Neural-network predictions for real and hypothetical materials:

compound	theory	remark	density ρ [g cm⁻³]
a-As-Sb-Te-S (20 at.% Sb, 20 at.% Te and 13 at.% S, balance As)	ML-r2SCAN+rVV10	a learned potential made the glass	5.12
a-HfSiAlON (24.6 at.% Hf, 5.6 at.% Si, 4.9 at.% Al, 59 at.% O and 5.8 at.% N)	ML-r2SCAN+rVV10	a learned potential made the glass	7.77
amorphous Al53Ba21Si16Hf10 oxynitride with 48% N	ML-r2SCAN+rVV10	a learned potential made the glass	4.48
a-Te-Bi-P (42 at.% Bi and 9 at.% P, balance Te)	ML-r2SCAN+rVV10	a learned potential made the glass	6.51
a-Ge-Te-S-P (29 at.% Te, 14 at.% S and 13 at.% P, balance Ge)	ML-r2SCAN+rVV10	a learned potential made the glass	4.75
amorphous Zr76W15B9	ML-r2SCAN	a learned potential made the glass	7.88
a-Se-Sb-Ge (18 at.% Sb and 4 at.% Ge, balance Se)	ML-r2SCAN+rVV10	a learned potential made the glass	4.71
amorphous Ni92Ca8 oxynitride with 20% N	ML-r2SCAN+rVV10	a learned potential made the glass	5.52
a-Se-Ge-As (26 at.% Ge and 21 at.% As, balance Se)	ML-r2SCAN+rVV10	a learned potential made the glass	4.40
a-Hf-Ta-P-O (cation ratio Hf:Ta:P = 84:8:8)	ML-r2SCAN+rVV10	a learned potential made the glass	8.71
amorphous titanium lanthanum aluminum oxide (Ti0.55La0.26Al0.19O1.775)	ML-r2SCAN+rVV10	a learned potential made the glass	4.58
Fe-Y-Bi metallic glass (27 at.% Y and 13 at.% Bi, balance Fe)	ML-r2SCAN	a learned potential made the glass	7.00
a-Hf-Y-Sr-O (cation ratio Hf:Y:Sr = 84:9:7)	ML-r2SCAN+rVV10	a learned potential made the glass	8.74
a-Te-Lu (27 at.% Lu, balance Te)	ML-r2SCAN+rVV10	a learned potential made the glass	6.71
a-Se-Ge-In (23 at.% Ge and 16 at.% In, balance Se)	ML-r2SCAN+rVV10	a learned potential made the glass	4.85
a-AlSiZrON (24.1 at.% Al, 14.7 at.% Si, 2 at.% Zr, 38.5 at.% O and 20.7 at.% N)	ML-r2SCAN+rVV10	a learned potential made the glass	3.15